The following values are all machine-learning estimates of the named functional's results, rather than calculations or measurements. Some random noise has been added.

With exchange and correlation described by surrogate r²SCAN, the relaxed separation work for W-terminated WC(0001) coated with La(111), with a sheet density of 1.3e15 Mg atoms per cm² at the boundary (remark: not checked against measurements) is about 1.5 J/m2.
Here the relaxed adhesion energy (work per area to split the interface, minimized over which surface keeps the impurity) for Cu(111) on TaN-terminated ε-TaN-type TaN(11-21) with Ti at 2.9 atoms per nm² between them (remark: this method has passed no lab check, and failed one on pairs that react) is given by surrogate r²SCAN+rVV10 as 3.2 J/m2.
Here the relaxed interfacial work of separation for an overlayer of W(110) on PtCoO2(11-20) with 1.00 ML of B at the buried interface (remark: this method has passed no lab check, and failed one on pairs that react) is given by surrogate r²SCAN+rVV10 as 3.6 J/m2.
The work of separation (relaxed, with the impurity staying on whichever surface gives the lower energy) obtained with surrogate r²SCAN for Sr(001) on Zr-terminated ZrB2(0001) with a sheet density of 3.8e14 H atoms per cm² where the two meet (remark: not checked against measurements) is 1.20 J/m2.
At the surrogate r²SCAN+rVV10 level, the relaxed work of separation (impurity left on the energetically preferred surface) for Ag(001) bonded to Ru-terminated RuSi(111) with 10.2 atoms/nm² of B in between (remark: this method has passed no lab check, and failed one on pairs that react) is 2.2 J/m2.
In the case of Pt(111) on TiSi-terminated Ti5Si3(0001) with 10.5 atoms of Ti per square nanometre trapped beneath the film (remark: this method has passed no lab check, and failed one on pairs that react), the relaxed work of adhesion from surrogate r²SCAN+rVV10 is about 3.96 J/m2.
The surrogate r²SCAN result for the separation energy per unit area (after relaxation, impurity kept on the side that minimizes the energy) of Cd(0001)/B-terminated Ta2B(001) with F at an areal density of 7.0 nm^-2 between film and substrate (remark: not checked against measurements) is 0.3 J/m2.
In surrogate r²SCAN+rVV10, the relaxed work of separation associated with the Mo(110)/tetragonal zirconia-type ZrO2(001) stack with Cl at 0.38 monolayer coverage between the layers (remark: this method failed a lab check: a work of adhesion's change between two substrates) is 0.5 J/m2.
Surrogate r²SCAN+rVV10 interfacial work of separation (both surfaces relaxed, impurity retained by the one that binds it more strongly) for an interface holding Cl impurities at 1.0e15 cm⁻² between Fe(110) and O-terminated PdCoO2(0001) (remark: this method has passed no lab check, and failed one on pairs that react): about 0.8 J/m2.
Applied to TiAl(101) deposited over a sheet density of 1.4e15 Mg atoms per cm² on TaN-terminated Ta2N(11-21) (remark: this method has passed no lab check, and failed one on pairs that react), surrogate r²SCAN+rVV10 gives the relaxed adhesion energy (work per area to split the interface, minimized over which surface keeps the impurity) as about 1.9 J/m2.
For Cr(110) on CaF2(111) with 3.9 atoms of F per square nanometre trapped beneath the film (remark: not checked against measurements), the separation energy per unit area (after relaxation, impurity kept on the side that minimizes the energy) expected from surrogate r²SCAN is 0.5 J/m2.
Using surrogate r²SCAN, we find that the impurity-modified work of separation for the In(101)/RuSi(110) interface with C at a dose of 1.4e15 cm^-2 (remark: not checked against measurements) is 0.3 J/m2.
The value we adopt for the surrogate r²SCAN+rVV10 interfacial work of separation (both surfaces relaxed, impurity retained by the one that binds it more strongly) of CoAl(110) in contact with Mo-terminated Mo3Si(001) across an interface containing a sheet density of 9.8e14 N atoms per cm² (remark: this method has passed no lab check, and failed one on pairs that react) is about 2.7 J/m2.
Next is the Ga(010)/TaB(111) interface with a sheet density of 9.8e14 Ti atoms per cm² (remark: this method has passed no lab check, and failed one on pairs that react), where surrogate r²SCAN+rVV10 puts the work of separation (relaxed, with the impurity staying on whichever surface gives the lower energy) at 3.8 J/m2.
At the surrogate r²SCAN level, the interfacial work of separation for a film of Al(111) on AlN(10-10) with 3.2 B atoms per square nanometre at the interface (remark: not checked against measurements) is 1.93 J/m2.
